formula & functional & remark & result \\
\hline
Ge$_{0.75}$Si$_{0.25}$/Ge$_{0.21875}$Si$_{0.78125}$ heterostructure, strained to Si$_{0.0625}$Ge$_{0.9375}$ (110) & ML-HSE06 + SOC & this method failed a lab check & valence band offset E$_{v}$(Si$_{0.25}$Ge$_{0.75}$) − E$_{v}$(Si$_{0.78125}$Ge$_{0.21875}$) 0.29 eV \\
Ge$_{0.9375}$Si$_{0.0625}$/Ga$_{0.6875}$Al$_{0.3125}$As heterostructure, strained to GaAs (001) & ML-HSE06 + SOC & this method failed a lab check & valence band offset E$_{v}$(Si$_{0.0625}$Ge$_{0.9375}$) − E$_{v}$(Al$_{0.3125}$Ga$_{0.6875}$As) 0.73 eV \\
Ge$_{0.71875}$Si$_{0.28125}$/Sn$_{0.0625}$Si$_{0.9375}$ heterostructure, strained to Si$_{0.5}$Ge$_{0.5}$ (001) & ML-HSE06 + SOC & this method failed a lab check & valence band offset E$_{v}$(Si$_{0.28125}$Ge$_{0.71875}$) − E$_{v}$(Si$_{0.9375}$Sn$_{0.0625}$) 0.42 eV \\
In0.6875Al0.3125P/Al0.4375Ga0.5625As0.8125Sb0.1875 on GaAs(001) & ML-HSE06 + SOC & this method failed a lab check & valence band offset E$_{v}$(In$_{0.6875}$Al$_{0.3125}$P) − E$_{v}$(Al$_{0.4375}$Ga$_{0.5625}$As$_{0.8125}$Sb$_{0.1875}$) -0.66 eV \\
Ga$_{0.4375}$In$_{0.5625}$Sb/Ga$_{0.4375}$Al$_{0.5625}$Sb heterostructure, strained to GaAs$_{0.0625}$Sb$_{0.9375}$ (001) & ML-HSE06 + SOC & this method failed a lab check & valence band offset E$_{v}$(In$_{0.5625}$Ga$_{0.4375}$Sb) − E$_{v}$(Al$_{0.5625}$Ga$_{0.4375}$Sb) 0.43 eV \\
GaSb$_{0.125}$As$_{0.875}$/Ge heterostructure, strained to GaSb (001) & ML-HSE06 + SOC & this method failed a lab check & valence band offset E$_{v}$(GaAs$_{0.875}$Sb$_{0.125}$) − E$_{v}$(Ge) -0.34 eV \\
Ga$_{0.875}$Al$_{0.125}$As/In$_{0.125}$Al$_{0.125}$Ga$_{0.75}$P heterostructure, strained to AlAs (110) & ML-HSE06 + SOC & this method failed a lab check & valence band offset E$_{v}$(Al$_{0.125}$Ga$_{0.875}$As) − E$_{v}$(In$_{0.125}$Al$_{0.125}$Ga$_{0.75}$P) 0.35 eV \\
Ga$_{0.25}$In$_{0.75}$As/Ga$_{0.1875}$In$_{0.8125}$P heterostructure, strained to InP (001) & ML-HSE06 + SOC & this method failed a lab check & valence band offset E$_{v}$(In$_{0.75}$Ga$_{0.25}$As) − E$_{v}$(In$_{0.8125}$Ga$_{0.1875}$P) 0.44 eV \\
In0.5Al0.4375Ga0.0625P/Al0.25Ga0.75As0.375P0.625 on Al0.8125Ga0.1875As(001) & ML-HSE06 + SOC & this method failed a lab check & valence band offset E$_{v}$(In$_{0.5}$Al$_{0.4375}$Ga$_{0.0625}$P) − E$_{v}$(Al$_{0.25}$Ga$_{0.75}$As$_{0.375}$P$_{0.625}$) -0.42 eV \\
Ga$_{0.3125}$In$_{0.6875}$As/MgTe$_{0.25}$Se$_{0.75}$ heterostructure, strained to InP (001) & ML-HSE06 + SOC & this method failed a lab check & valence band offset E$_{v}$(In$_{0.6875}$Ga$_{0.3125}$As) − E$_{v}$(MgSe$_{0.75}$Te$_{0.25}$) 1.14 eV \\
In$_{0.25}$Ga$_{0.75}$As$_{0.4375}$P$_{0.5625}$/In$_{0.25}$Al$_{0.25}$Ga$_{0.5}$As$_{0.6875}$Sb$_{0.3125}$ heterostructure, strained to In$_{0.25}$Al$_{0.75}$As (001) & ML-HSE06 + SOC & this method failed a lab check & valence band offset E$_{v}$(In$_{0.25}$Ga$_{0.75}$As$_{0.4375}$P$_{0.5625}$) − E$_{v}$(In$_{0.25}$Al$_{0.25}$Ga$_{0.5}$As$_{0.6875}$Sb$_{0.3125}$) -0.46 eV \\
Ge/MgSe$_{0.1875}$S$_{0.8125}$ heterostructure, strained to In$_{0.125}$Ga$_{0.875}$As (001) & ML-HSE06 + SOC & this method failed a lab check & valence band offset E$_{v}$(Ge) − E$_{v}$(MgS$_{0.8125}$Se$_{0.1875}$) 2.48 eV \\
GaSb/AlAs0.1875Sb0.8125 on InAs0.75P0.25(001) & ML-HSE06 + SOC & this method failed a lab check & valence band offset E$_{v}$(GaSb) − E$_{v}$(AlAs$_{0.1875}$Sb$_{0.8125}$) 0.59 eV \\
In$_{0.9375}$Ga$_{0.0625}$As$_{0.5}$P$_{0.4375}$Sb$_{0.0625}$/Al$_{0.3125}$In$_{0.6875}$As heterostructure, strained to In$_{0.375}$Al$_{0.625}$As (001) & ML-HSE06 + SOC & this method failed a lab check & valence band offset E$_{v}$(In$_{0.9375}$Ga$_{0.0625}$As$_{0.5}$P$_{0.4375}$Sb$_{0.0625}$) − E$_{v}$(In$_{0.6875}$Al$_{0.3125}$As) 0.12 eV \\
Ga$_{0.75}$In$_{0.25}$P/Ge$_{0.875}$Si$_{0.125}$ heterostructure, strained to In$_{0.3125}$Ga$_{0.6875}$As (110) & ML-HSE06 + SOC & this method failed a lab check & valence band offset E$_{v}$(In$_{0.25}$Ga$_{0.75}$P) − E$_{v}$(Si$_{0.125}$Ge$_{0.875}$) -0.84 eV \\
Ga$_{0.1875}$In$_{0.8125}$As/InAs heterostructure, strained to In$_{0.125}$Ga$_{0.875}$Sb (001) & ML-HSE06 + SOC & this method failed a lab check & valence band offset E$_{v}$(In$_{0.8125}$Ga$_{0.1875}$As) − E$_{v}$(InAs) 0.07 eV \\
Si/Ge$_{0.65625}$Si$_{0.34375}$ heterostructure, strained to In$_{0.5}$Al$_{0.5}$As (001) & ML-HSE06 + SOC & this method failed a lab check & valence band offset E$_{v}$(Si) − E$_{v}$(Si$_{0.34375}$Ge$_{0.65625}$) -0.31 eV \\
Ge$_{0.21875}$Si$_{0.78125}$/Ge$_{0.59375}$Si$_{0.40625}$ heterostructure, strained to Si$_{0.625}$Ge$_{0.375}$ (001) & ML-HSE06 + SOC & this method failed a lab check & valence band offset E$_{v}$(Si$_{0.78125}$Ge$_{0.21875}$) − E$_{v}$(Si$_{0.40625}$Ge$_{0.59375}$) -0.32 eV \\
MgTe$_{0.375}$Se$_{0.625}$/Zn$_{0.5}$Hg$_{0.5}$Te heterostructure, strained to AlP (001) & ML-HSE06 + SOC & this method failed a lab check & valence band offset E$_{v}$(MgSe$_{0.625}$Te$_{0.375}$) − E$_{v}$(Hg$_{0.5}$Zn$_{0.5}$Te) -1.31 eV \\
Ge/In$_{0.0625}$Al$_{0.1875}$Ga$_{0.75}$Sb$_{0.75}$P$_{0.25}$ heterostructure, strained to GaAs$_{0.4375}$P$_{0.5625}$ (001) & ML-HSE06 + SOC & this method failed a lab check & valence band offset E$_{v}$(Ge) − E$_{v}$(In$_{0.0625}$Al$_{0.1875}$Ga$_{0.75}$Sb$_{0.75}$P$_{0.25}$) -0.13 eV \\
In0.875Ga0.125As/InP on GaSb(001) & ML-HSE06 + SOC & this method failed a lab check & valence band offset E$_{v}$(In$_{0.875}$Ga$_{0.125}$As) − E$_{v}$(InP) 0.27 eV \\
Ge$_{0.40625}$Si$_{0.59375}$/Ge$_{0.0625}$Si$_{0.9375}$ heterostructure, strained to Ge (110) & ML-HSE06 + SOC & this method failed a lab check & valence band offset E$_{v}$(Si$_{0.59375}$Ge$_{0.40625}$) − E$_{v}$(Si$_{0.9375}$Ge$_{0.0625}$) 0.17 eV \\
In$_{0.3125}$Ga$_{0.6875}$As$_{0.3125}$Sb$_{0.6875}$/Ga$_{0.625}$Al$_{0.375}$Sb heterostructure, strained to InAs (110) & ML-HSE06 + SOC & this method failed a lab check & valence band offset E$_{v}$(In$_{0.3125}$Ga$_{0.6875}$As$_{0.3125}$Sb$_{0.6875}$) − E$_{v}$(Al$_{0.375}$Ga$_{0.625}$Sb) 0.02 eV \\
Ga$_{0.25}$In$_{0.75}$P/In$_{0.1875}$Al$_{0.8125}$As$_{0.8125}$Sb$_{0.1875}$ heterostructure, strained to GaAs$_{0.3125}$Sb$_{0.6875}$ (001) & ML-HSE06 + SOC & this method failed a lab check & valence band offset E$_{v}$(In$_{0.75}$Ga$_{0.25}$P) − E$_{v}$(In$_{0.1875}$Al$_{0.8125}$As$_{0.8125}$Sb$_{0.1875}$) -0.15 eV \\